Estimates, from a fitted model

For each compound: ML-estimated direct band gap [eV]; ML-estimated band gap [eV]; ML-estimated volume per atom [Å³]; ML-estimated static permittivity; ML-estimated Young's modulus [GPa]
SnS₀.₇₅Te₀.₂₅ = 0.74 0.80 26.7 46.3 44.5
RhSbTi = 2.27 1.44 18.61 25.1 155
Na₃ZnF₅ = 8.70 7.93 12.64 6.3 60
Bi₁.₆Nd₀.₄S₃ = 1.33 0.86 24.9 63 61
Li₁₆HoSe₂N₅ = 3.21 2.64 11.92 12.3 103
InP3S9 = 3.05 2.67 24.8 7.6 24.4
Bi₂Te₂.₇₆Se₀.₂₄ = 0.13 0.20 33.4 119 48.2
Na₀.₉₄Si₀.₅₂Cd₀.₄₈O₂ = 4.75 4.27 13.33 7.6 80
CuH₁₀C₆Br₂N₈F₂ = 2.88 2.97 11.53 4.16 19.5
Bi₀.₅Tl₀.₅SeBr = 1.71 1.57 30.4 28.3 25.6
CaNi3Ti4O12 = 2.86 2.25 10.07 56 265
K1.16Gd0.0708Nb0.66In1.1092O4 (Pnma) = 4.54 3.83 14.40 16.9 124
CaV₆O₁₁ = 1.07 0.37 10.16 23.7 216
KRb(SnSe4)2 = 2.06 1.88 30.8 11.4 23.8
KF₀.₂Br₀.₈ = 6.98 7.33 32.4 5.1 22.1
Rb₂Pd₃O₄ = 2.01 1.51 18.24 8.4 40.0
Co₂Al₂S₅ = 1.34 1.58 17.17 12.1 86
Li₈Mg₂Ge₃ = 1.00 0.84 16.55 19.3 76
ordered RbInSe₀.₅S₁.₅ = 3.27 2.96 30.3 8.7 30.6
Ce₃Si₆N₁₁ = 2.55 3.07 12.10 13.2 277
Mg6Zr3SbN7 = 1.89 1.56 13.40 34.8 200
Ba₀.₆₄Sr₀.₃₆TiO₃ = 3.69 3.37 12.48 578 207
trigonal Rb₂PtN₂ (P3̄m1, #164) = 1.75 1.22 23.3 9.1 41.0
B4.222C0.94O0.06 = 2.18 1.83 7.54 8.0 443